Machine-learning estimates, not calculations

Q: What does estimated r2SCAN+rVV10 give for Fd-3m NdMg2(110) on Pca21 PtGeSe(100) (remark: this method failed a lab check: work of separation)?
A: The work of separation (WoS) is 2.39 J m-2.

Task: estimate the estimated r2SCAN+rVV10 result for a Cu(001)/TaN-terminated ε-Fe2N-structured Ta2N(10−11) stack (remark: this method has passed no lab check, and failed one on pairs that react).
Answer: interfacial cleavage energy 2.67 J m-2

Task: estimate the estimated r2SCAN+rVV10 result for the tetragonal YB4(110)/kagome CoSn(10-10) interface.
Answer: work of separation (WoS) 3.15 J m-2

Task: estimate the estimated r2SCAN+rVV10 result for P63/m Nb3S4(11-20) on I4/mmm Ca4Bi2O(001) (remark: this method failed a lab check: work of separation).
Answer: work of separation (WoS) 0.58 J m-2

Q: What does estimated r2SCAN+rVV10 give for the defect chalcopyrite ZnAl2Se4(100)/orthorhombic MgGeN2(010) interface?
A: The work of separation (WoS) is 0.43 J m-2.

Task: estimate the estimated r2SCAN+rVV10 result for the orthorhombic CuTe(001)/cubic Li2S(110) interface (remark: this method failed a lab check: work of separation).
Answer: work of separation (WoS) 0.27 J m-2

Task: estimate the estimated r2SCAN+rVV10 result for the L12 Ni3Si(100)/rhombohedral B(01-12) interface (remark: this method failed a lab check: work of separation).
Answer: work of separation (WoS) 4.6 J m-2

Task: estimate the estimated r2SCAN+rVV10 result for Pmmn Cu3Ge(001) on Fm-3m ZrC(100).
Answer: work of separation (WoS) 2.14 J m-2

Task: estimate the estimated r2SCAN+rVV10 result for I41/a CaMoO4(112) on P63mc CdSe(10-10).
Answer: work of separation (WoS) 0.62 J m-2

Task: estimate the estimated r2SCAN+rVV10 result for the tetragonal FePt(001)/tetragonal MgH2(110) interface (remark: this method failed a lab check: work of separation).
Answer: work of separation (WoS) 2.8 J m-2

Task: estimate the estimated r2SCAN+rVV10 result for the cubic Ir(100)/cubic CsF(110) interface (remark: this method failed a lab check: work of separation).
Answer: work of separation (WoS) 0.7 J m-2

Q: What does estimated r2SCAN+rVV10 give for the cubic HfC(100)/antifluorite Na2Te(110) interface (remark: this method failed a lab check: work of separation)?
A: The work of separation (WoS) is 0.48 J m-2.